ML estimates for known or invented materials:

ML-r²SCAN+rVV10 run on Ru(0001) on TiO2(100) (rutile structure) (remark: this method failed a lab check) finished: work of separation = 1.31 J/m²
ML-r²SCAN+rVV10 with HSE06 band edges run on monolayer BiOI on Cd(0001) (remark: this method failed a lab check) finished: electron barrier = -0.49 eV
ML-HSE06 + spin-orbit coupling run on Hg0.5Cd0.5S0.625Se0.3125Te0.0625/Cd0.3125Mg0.6875S0.4375Se0.5625 interface, (001) orientation, at the in-plane lattice constant of InP (remark: this method failed a lab check) finished: hole barrier from the first layer into the second = 0.82 eV
ML-DFT (r2SCAN) run on Y3Pd4 (space group R-3), (0001) surface finished: work function = 3.25 eV
ML-r²SCAN+rVV10 run on Rb4KNaBi2 (space group P-6m2), (11-20) surface, from the bulk band edges finished: ionization energy = 2.21 eV
ML-r²SCAN+rVV10 with HSE06 band edges run on rhombohedral B6As(10-11)/cubic GaSb(110) interface finished: valence offset (film less substrate) = -1.51 eV
ML-hybrid DFT (HSE06) run on SrPtO3 (space group No. 148) finished: predicted band gap = 3.53 eV
ML-DFT (r2SCAN) run on amorphous Bi24S36Te40 (remark: a learned potential made the glass) finished: static dielectric constant = 30.5
ML-DFT (r2SCAN) run on Fe3Y3B2 (space group No. 4), (10-3)-oriented surface finished: surface energy = 1.42 J/m²
ML-r²SCAN+rVV10 with HSE06 band edges run on Cu2MnGeTe3Se (space group No. 8), point defect V_Mn, Δμ at the growth limit of lowest defect ΔHf (remark: further charges may be stable) finished: formation energy with Fermi level in mid gap = 0.42 eV
ML-r²SCAN+rVV10 run on ThWSn2 (space group No. 12), (001)-oriented surface finished: surface energy = 0.93 J/m²
ML-r²SCAN+rVV10 with HSE06 band edges run on Fm-3m YP(100) on R-3c TeO3(0001) (remark: this method failed a lab check) finished: electron barrier = -0.08 eV
ML-r²SCAN+rVV10 run on SnHgZn2S4 (space group No. 121), absolute temperature 300 K finished: isotopically pure lattice thermal conductivity = 1.55 W/(m K)
ML-DFT (r2SCAN) run on Na2RhF6 (space group P42/mnm), Na and Rh on each other's sites, charge: 0 finished: energy to exchange two nearby atoms = 3.42 eV
ML-r²SCAN+rVV10 run on film of MAX-phase Ti2AlN(0001) on hexagonal MoTe2(0001) (remark: this method failed a lab check) finished: work of separation = 1.78 J/m²
ML-r²SCAN+rVV10 run on Ag4Sn4BiSe12 (space group R-3m) finished: shear modulus = 16.1 GPa